Machine-learning estimates, not calculations

cubic BN(110) with a cubic Ar(111) overlayer by ML-estimated r2SCAN+rVV10 → work per unit area to separate the interface into two free surfaces 0.21 J/m²
P4/mmm CoPt(101) on Fm-3m Cu(111) by ML-estimated r2SCAN+rVV10 → work per unit area to separate the interface into two free surfaces 3.57 J/m²
orthorhombic Ti2Se(010) with a tetragonal YB4(100) overlayer by ML-estimated r2SCAN+rVV10 → work per unit area to separate the interface into two free surfaces 2.29 J/m²
monoclinic Ir4Si5(001) with a tetragonal Pt2Si(101) overlayer by ML-estimated r2SCAN+rVV10 → work per unit area to separate the interface into two free surfaces 3.21 J/m²
Im-3m Na(110) on Fm-3m Co2MnSi(110) by ML-estimated r2SCAN+rVV10 → work per unit area to separate the interface into two free surfaces 1.41 J/m²
Fm-3m TaC(100) on Pnma TiB(210) by ML-estimated r2SCAN+rVV10 → work per unit area to separate the interface into two free surfaces 3.86 J/m²
P6/mmm AlB2(10-11) on P-6m2 NbN(10-12) by ML-estimated r2SCAN+rVV10 → work per unit area to separate the interface into two free surfaces 3.49 J/m²
cubic Al(111) with a cubic Cs(110) overlayer by ML-estimated r2SCAN+rVV10 → work per unit area to separate the interface into two free surfaces 0.66 J/m²
hexagonal TaB2(0001) with a cubic Ra(110) overlayer by ML-estimated r2SCAN+rVV10 → work per unit area to separate the interface into two free surfaces 2.51 J/m²
TiN(001) on NiSi(111) (MnP structure) by ML-estimated r2SCAN+rVV10 (remark: this method has passed no lab check, and failed one on pairs that react) → reversible work per unit area to separate the interface into two free surfaces 1.99 J/m²
rhombohedral Ca2PI(10-14) with a tetragonal K2UO4(001) overlayer by ML-estimated r2SCAN+rVV10 → work per unit area to separate the interface into two free surfaces 0.68 J/m²
cubic CaF2(111) with a cubic HoTl(111) overlayer by ML-estimated r2SCAN+rVV10 (remark: this method failed a lab check: work of separation) → work per unit area to separate the interface into two free surfaces 0.7 J/m²